## C9H6INO (#2)
ML-r²SCAN results
ε_inf: 3.4

## Ta5Mo4B2 (#65)
ML-r²SCAN results
incompressibility: 255 GPa

## double-layer SiTa2
ML-r2SCAN+rVV10 results
remark: this method failed a lab check
reversible work of separation per unit interface area: 0.41 J/m²

## a-SiO2/(W,Yb)O_x/a-HfO2 (W:Yb = 50:50 in the interlayer)
ML-r²SCAN results
remark: a learned potential made the glass; this method failed a lab check; the HfO2 is largely crystalline
V_t shift: -0.10 V

## monolayer Bi2Te3 on Mo(100)
ML-r2SCAN+rVV10 with HSE06 band edges results
remark: this method failed a lab check
φ_Bn: -0.6 eV

## Ca solute in Ni at 800 K
ML-r²SCAN results
GB segregation free energy: -1.6 eV

## Si3MgNi8Se16 (Pm)
ML-r²SCAN results
modulus of rigidity: 35 GPa

## junction between InAs and Ga0.75Al0.25As grown on Ge(110)
ML-HSE06 + SOC results
remark: this method failed a lab check
conduction band offset ΔE_c (positive if lower in the first layer): 0.8 eV

## Pr(IO3)3 (#146)
ML-r²SCAN results
average electron effective mass: 2.0 mₑ

## Mn3GeS7 (P1)
ML-r2SCAN+rVV10 results
hole eff. mass: 2.4 mₑ

## Y5Ag2 (#15), (1 1 0) surface plane
ML-BEEF-vdW, on RPBE's structures results
BEEF-vdW adsorption energy of COOH: -2.8 eV

## Y2PtSi3 (P6/mmm), (10-12) surface
ML-RPBE results
N adsorption energy (RPBE): -0.9 eV